compound	space group	case	method	remark	result
double-layer NbF<sub>4</sub>	-	-	ML-r2SCAN+rVV10	this method failed a lab check	work of separation 0.428 J/m²
double-layer BiSBr	-	-	ML-r2SCAN+rVV10	this method failed a lab check	work of separation 0.244 J/m²
Ti<sub>8</sub>SnRh<sub>9</sub>	Pm-3m	-	ML-r2SCAN meta-GGA	-	mean linear thermal expansion at 300 K 10.2 ppm/K
amorphous Si<sub>0.89</sub>La<sub>0.07</sub>Al<sub>0.04</sub>O<sub>x</sub>N<sub>y</sub> (N/(N+O) = 0.19)	-	-	ML-r2SCAN meta-GGA	a learned potential made the glass	predicted gap with tail states 3.59 eV
crystalline NbTaN2 on amorphous HfO2 with 7 O/nm² between them	-	-	ML-r2SCAN meta-GGA	a learned potential made the glass	unrelaxed work of separation 4.37 J/m²
BCl3	C2/m	(001) surface	ML-r2SCAN meta-GGA	-	ionization potential 8.10 eV
crystalline Ir3Cd on amorphous HfO2	-	-	ML-r2SCAN meta-GGA	a learned potential made the glass	unrelaxed work of separation 1.38 J/m²
TaWMg<sub>4</sub>	P-3m1	neutral Ta vacancy, under tantalum-rich conditions	ML-r2SCAN meta-GGA	-	defect formation energy 2.37 eV
CdZnSb2	P21/c	interstitial Sb, in the growth that favours it most	ML-r2SCAN+rVV10 with HSE06 band edges	further charges may be stable	formation energy with Fermi level in mid gap 1.94 eV
CoAsS	Pca21	(010) surface, from the bulk band edges	ML-HSE06 hybrid DFT	-	ionization potential 6.11 eV
CaY<sub>2</sub>Al<sub>9</sub>	R-3m	-	ML-r2SCAN meta-GGA	-	predicted band gap 0.00 eV
amorphous As<sub>17</sub>S<sub>8</sub>Te<sub>75</sub>	-	-	ML-r2SCAN+rVV10	a learned potential made the glass	density 5.39 g/cm³
SbCdSe<sub>2</sub>I	Pnma	-	ML-r2SCAN+rVV10	-	energy of formation -0.52 eV per atom
CuFe<sub>2</sub>(HPO<sub>4</sub>)(PO<sub>4</sub>)<sub>2</sub>	P2<sub>1</sub>/c	-	ML-r2SCAN+U	-	hole mass 7.6 m_e
amorphous Hf<sub>0.66</sub>Zr<sub>0.34</sub>O<sub>x</sub>N<sub>y</sub> (N/(N+O) = 0.14)	-	-	ML-r2SCAN meta-GGA	a learned potential made the glass	static dielectric constant 22.7
interface of In<sub>0.0625</sub>Al<sub>0.25</sub>Ga<sub>0.6875</sub>As with In<sub>0.125</sub>Al<sub>0.875</sub>As<sub>0.75</sub>P<sub>0.25</sub>, strained to GaAs (001)	-	-	ML-HSE06 + spin-orbit coupling	this method failed a lab check	hole barrier from the first layer into the second 0.46 eV
C<sub>6</sub>H<sub>16</sub>Ag<sub>2</sub>Cl<sub>4</sub>N<sub>2</sub>	Pnma	-	ML-r2SCAN+rVV10	-	shear modulus 6.9 GPa
Ru (10-11)/single-layer WSi<sub>2</sub>N<sub>4</sub> junction	-	-	ML-r2SCAN+rVV10	-	unrelaxed work of separation 0.61 J/m²
(21-30) Hf<sub>5</sub>CuSb<sub>3</sub> surface	P6<sub>3</sub>/mcm	-	ML-r2SCAN meta-GGA	-	work function 4.07 eV
Bi<sub>2</sub>GeO<sub>5</sub>	Cmc2<sub>1</sub>	substitutional F impurity at the O site	ML-DD-RSH-CAM	further charges may be stable	transition level above valence band (+1/0) 4.27 eV
ZrPd3 on AlP(001)	-	-	ML-r2SCAN with HSE06 band edges	this method failed a lab check	electron barrier 0.70 eV
Mg<sub>2</sub>CoTe<sub>3</sub>O<sub>6</sub>F<sub>6</sub>	R-3m	-	ML-HSE06 hybrid DFT	-	predicted band gap 4.41 eV
Cmcm Sr2Ta2O7(010) on P63/m Si3N4(10-10), fit 2	-	-	ML-r2SCAN+rVV10 with HSE06 band edges	-	valence offset (film less substrate) -2.45 eV
SmTi<sub>7</sub>CrNiSn<sub>2</sub>	I-4m2	-	ML-r2SCAN meta-GGA	-	resistivity at 300 K 146 μΩ cm